Surrogate-model predictions

Sb(0001) in contact with SrF2(110) (fluorite type) / ML-predicted r2SCAN+rVV10 (remark: this method failed a lab check: a work of adhesion's change between two substrates) / reversible work per unit area to separate the interface into two free surfaces 0.2 J/m²
SnSe(100) (Pnma) on a tetragonal ZrO2(001) substrate / ML-predicted r2SCAN+rVV10 / work per unit area to separate the interface into two free surfaces 0.3 J/m²
hexagonal CuS(0001) on a cubic AlP(111)A substrate / ML-predicted r2SCAN+rVV10 (remark: this method failed a lab check: work of separation) / work per unit area to separate the interface into two free surfaces 1.3 J/m²
Li(110) on Mo2N(001) (anti-anatase structure) / ML-predicted r2SCAN+rVV10 (remark: this method has passed no lab check, and failed one on pairs that react) / reversible work per unit area to separate the interface into two free surfaces 2.3 J/m²
Cmc21 Ca3Ti2O7(110) on Pnna BiTaO4(010) / ML-predicted r2SCAN+rVV10 / work per unit area to separate the interface into two free surfaces 0.8 J/m²
C2/m Ga4GeO8(001) on Pm-3m SrZrO3(100) / ML-predicted r2SCAN+rVV10 / work per unit area to separate the interface into two free surfaces 1.7 J/m²
orthorhombic Pd7Se4(010) on a tetragonal MnGa(001) substrate / ML-predicted r2SCAN+rVV10 / work per unit area to separate the interface into two free surfaces 3.3 J/m²
trigonal Ta2C(10-10) on a hexagonal InN(10-10) substrate / ML-predicted r2SCAN+rVV10 (remark: this method failed a lab check: work of separation) / work per unit area to separate the interface into two free surfaces 3.8 J/m²
fcc Pd(111) on a cubic ZnAl2O4(111) substrate / ML-predicted r2SCAN+rVV10 (remark: this method failed a lab check: work of separation) / work per unit area to separate the interface into two free surfaces 2.5 J/m²
I4/mmm La2O2Te(101) on R-3m CuRhO2(10-14) / ML-predicted r2SCAN+rVV10 / work per unit area to separate the interface into two free surfaces 1.6 J/m²
Fm-3m K2SnCl6(100) on Fm-3m TbN(100) / ML-predicted r2SCAN+rVV10 / work per unit area to separate the interface into two free surfaces 0.6 J/m²
hexagonal Mg(0001) on a perovskite YScO3(100) substrate / ML-predicted r2SCAN+rVV10 (remark: this method failed a lab check: work of separation) / work per unit area to separate the interface into two free surfaces 1.1 J/m²